Task: estimate the ML-DFT-r2SCAN result for amorphous Si55S31Hf14 oxide (remark: a learned potential made the glass).
Answer: static k value 5.16

Task: estimate the ML-DFT-HSE06 result for Li3Nb2O12Ti2Y in Pn-3, #201.
Answer: high-frequency dielectric constant ε∞ 5.09

Q: What does ML-r2SCAN+rVV10 give for MgF2 in Fd-3m?
A: The hole effective mass mh* is 5.6 mₑ.

Q: What does ML-r2SCAN+rVV10 give for amorphous silicon-arsenic-selenium (19 at.% Si, 34 at.% As and 47 at.% Se) (remark: a learned potential made the glass)?
A: The formation energy relative to the pure elements is -0.18 eV atom⁻¹.

Task: estimate the ML-r2SCAN+rVV10 result for a film of BiCuS2(001) on V3Si(111) (remark: this method failed a lab check).
Answer: interface separation energy 3.38 J/m2

Q: What does an ML model of the study of a defect (r2SCAN, against HSE06's band edges) give for interstitial hydrogen in LuO4Ta in P2/c, #13 (remark: further charges may be stable)?
A: The mid-gap defect formation energy in the most favourable chemical-potential limit is 0.98 eV.

Task: estimate the ML-DFT-HSE06 result for C8H17N3O5 in P21, #4.
Answer: high-frequency dielectric constant ε∞ 2.40

Q: What does an ML model of a dielectric-dependent hybrid+SOC give for the NaNbO3–Pb0.5Ca0.5ZrO3 heterointerface (substrate: KTaO3(001)) (remark: this method failed a lab check)?
A: The valence band discontinuity ΔEv (positive if higher in the first layer) is -0.96 eV.

Q: What does ML-DFT-r2SCAN give for amorphous Fe66Ta25B9 (remark: a learned potential made the glass; the modulus is about 15% above a fully relaxed glass's)?
A: The modulus of elasticity is 157 GPa.

Task: estimate the ML model of a dielectric-dependent hybrid+SOC result for the PbSnO3–Pb0.5Sr0.5TiO3 heterointerface (substrate: SrTiO3(001)) (remark: this method failed a lab check).
Answer: valence band discontinuity ΔEv (positive if higher in the first layer) -0.48 eV

Task: estimate the ML-r2SCAN with HSE06 band edges result for boron substituting for carbon in AuC2Li in P-6m2, #187 (at the defect's most favorable μ limit) (remark: further charges may be stable).
Answer: defect formation energy at mid-gap 1.56 eV

Q: What does ML-DFT-r2SCAN give for Al2Au2Ga3O12Y in C2/c, #15 (temperature: 300)?
A: The mean κ_lat at 300 K with no phonon–isotope scattering (r2SCAN phonon BTE) is 9.2 W m-1 K-1.

Q: What does ML-DFT-r2SCAN give for a crystalline TaZrN2/amorphous SiO2 gate stack (remark: a learned potential made the glass; this method failed a lab check)?
A: The effective work function is 4.40 eV.

Q: What does ML-r2SCAN with HSE06 band edges give for a Pd contact on Si(110), with interfacial Ga (remark: this method failed a lab check)?
A: The Ec − EF at the interface is 0.63 eV.

Task: estimate the ML-r2SCAN+rVV10 with HSE06 band edges result for monolayer MoTe2 on Mo(110) (remark: this method failed a lab check).
Answer: Ec − EF at the interface 0.65 eV

Q: What does ML-DFT-r2SCAN give for a Pb3In/amorphous Al2O3 gate stack (remark: a learned potential made the glass)?
A: The unrelaxed interfacial separation energy per unit area is 0.27 J/m2.